{"compound": "Si-Y-O-N glass (cation ratio Si:Y = 78:22, N/(N+O) = 0.16)", "method": "an ML model of a learned potential", "mass density [g/cm^3]": 3.0}
{"compound": "amorphous As16Se74Te10", "method": "an ML model of a learned potential", "mass density [g/cm^3]": 4.4}
{"compound": "amorphous As83Mg17 oxide", "method": "an ML model of a learned potential", "mass density [g/cm^3]": 3.5}
{"compound": "LaAlSiOx glass (La:Al:Si = 59:24:17)", "method": "an ML model of a learned potential", "mass density [g/cm^3]": 5.0}
{"compound": "Ge–Sb–Te–Se glass (37 at.% Ge, 16 at.% Sb, 26 at.% Te and 21 at.% Se)", "method": "an ML model of a learned potential", "mass density [g/cm^3]": 5.3}
{"compound": "amorphous As24Ge20Ga15Te31Se10", "method": "an ML model of a learned potential", "mass density [g/cm^3]": 5.0}
{"compound": "amorphous Si23Sb4Se35Te38", "method": "an ML model of a learned potential", "mass density [g/cm^3]": 4.1}
{"compound": "SiAlScOx glass (Si:Al:Sc = 73:14:13)", "method": "an ML model of a learned potential", "mass density [g/cm^3]": 2.4}